Machine-learning estimates, not calculations

At the ML-estimated r2SCAN+rVV10 level, a film of HfIr3(110) on ScPt(110) shows a work per unit area to separate the interface into two free surfaces of 4.46 J m-2. At the ML-estimated r2SCAN+rVV10 level, a film of tetragonal MoO2(100) on CuAl2(110) shows a work per unit area to separate the interface into two free surfaces of 2.46 J m-2.